Surrogate-model predictions

According to ML-predicted DFT-HSE06, the Si_O–P_Zr pair in monoclinic ZrO2 has a binding energy (positive if they attract) (P_Zr(+1) + Si_O(-2) → P_Zr–Si_O(-1)) of 2.84 eV.
At the ML-predicted DFT-r2SCAN level, migration of the N_Si–V_Si pair in 3C-SiC (F-43m, No. 216) (q = +1) shows a migration barrier of 6.72 eV.
According to estimated DFT-HSE06, the Si_Hf–Nb_Hf pair in o-HfO2 (Pca21, No. 29) (remark: shallow levels aren't counted) has a transition level above valence band (+2/+1) of 0.78 eV.
According to ML-DFT-HSE06, Fe on In's site next to interstitial N in bixbyite In2O3 (Ia-3) (remark: shallow levels aren't counted) has a transition level above valence band (+3/+2) of 0.04 eV.